Estimates, from a fitted model

ML-estimated dielectric constant:
Tm3Sc5O12: 16.9
La3Er4TaTiO15: 23.7
La3Si2BrO8: 12.9
GeZn2S4: 8.8
SrLaAuO4: 15.2
Y2Zn(MoO4)2(TeO3)2: 14.0
Ba1.25Sr0.75YNbCe0.018O6.036: 37.9
Ca0.17Fe0.83O: 19.0
LaGe3I3Br12: 5.8
CsTaO3: 127
C0.25Si0.75: 11.8
BaZnSi3O8: 7.5
RbNaBr2: 5.7
CoBr3 [R-3, #148]: 6.0
Sr3MgO4: 13.3
Sr6Rb2Nb4Mn2S19: 17.0